{"formula": "Cu2Si3O7", "sg": "#11", "xc": "ML-r2SCAN+U and HSE06", "total infrared intensity [km/mol]": 8469}
{"formula": "BaAl2N4", "sg": "I41/a", "xc": "ML-r2SCAN meta-GGA", "total infrared intensity [km/mol]": 6970}
{"formula": "Sn4Mg3F14", "sg": "P-62m", "xc": "ML-r2SCAN meta-GGA", "total infrared intensity [km/mol]": 6984}
{"formula": "PtCrMgS4", "sg": "#74", "xc": "ML-r2SCAN+U and HSE06", "total infrared intensity [km/mol]": 1947}
{"formula": "CoCu2F6", "sg": "#2", "xc": "ML-r2SCAN+U and HSE06", "total infrared intensity [km/mol]": 1923}
{"formula": "TlCr3Ag2F12", "sg": "Cm", "xc": "ML-r2SCAN+U and PBEsol+U", "total infrared intensity [km/mol]": 5091}
{"formula": "TmRbSe2", "sg": "#166", "xc": "ML-r2SCAN+rVV10 and r2SCAN", "total infrared intensity [km/mol]": 739}
{"formula": "FeMg3CaNa3F14", "sg": "#166", "xc": "ML-r2SCAN meta-GGA", "total infrared intensity [km/mol]": 5260}